ML-r2SCAN on a learned potential's paths gives Sm diffusing interstitially in TiSmO<sub>2</sub>N [Pmc2<sub>1</sub>] (ion charge: 2, path: the easiest) a migration energy barrier of 1.3 eV.